Within ML-DFT (r2SCAN), the (100) surface of BiInPt2Hf2 in #122 is found to have a surface energy of 1.70 J/m2.
Within ML-hybrid DFT (HSE06), the (010) surface of Co2NiO3 in #9 (from the bulk band edges) is found to have an ionization energy of 5.75 eV.
CuZn(110) on HfC(001) (rock salt structure) was studied in ML-r2SCAN+rVV10 (remark: this method failed a lab check), where its work of separation equals 2.17 J/m².
Within ML-r2SCAN+U, Sr3Hf2VO9 in C2/m (remark: without LO-TO splitting) is found to have a highest zone-center phonon frequency of 857 cm-1.
Sr2Hg2Ta3O10 in I4/mmm was studied in ML-r2SCAN+rVV10, where its formation energy equals -2.81 eV/atom.
the SrGe0.25Ti0.75O3–KTaO3 heterointerface, coherently strained to (001)-oriented SrHf0.25Ti0.75O3 was studied in an ML model of a dielectric-dependent hybrid with spin–orbit coupling (remark: this method failed a lab check), where its electron barrier from the first layer into the second equals -0.10 eV.
Within ML-hybrid DFT (HSE06), InCoNiO4 in #91 is found to have a predicted band gap of 2.84 eV.
Sc2Se3O12 in #148 was studied in ML-hybrid DFT (HSE06), where its electronic permittivity equals 2.67.
Within ML-r2SCAN, quasi-harmonic to first order, Al5Co6Ga in #65 is found to have a mean linear thermal expansion at 300 K by r2SCAN of 9.6 10⁻⁶/K.
Within ML-r2SCAN+rVV10, AgCu4Rb4Cs3P4 in #2 is found to have a shear modulus of 8.8 GPa.
AlPt2Zr2 in #164 was studied in ML-DFT (r2SCAN), where its phonon-limited resistivity at 300 K equals 35.6 μΩ cm.
Within ML-r2SCAN+rVV10 with HSE06 band edges, the 1L SnO/VS2 interface (remark: this method failed a lab check) is found to have an electron barrier of 2.99 eV.
Within ML-DFT (r2SCAN), Ti2Ge3Si in Pmma is found to have a mean linear thermal expansion at 300 K of 11.1 ppm/K.
F on O's site in Au2(SeO3)2(SeO4) in Cmc21 was studied in ML-r2SCAN+rVV10 with HSE06 band edges (remark: further charges may be stable), where its transition level above valence band (+1/0) equals 2.05 eV.
Sr and Na on each other's sites in Na2Sr2UO2S4 in P-1 (charge: 0) was studied in ML-DFT (r2SCAN), where its energy to exchange two nearby atoms equals 0.54 eV.
The (110) surface of Cr6Si3B4 in #16 was studied in ML-r2SCAN+rVV10, where its work function equals 4.95 eV.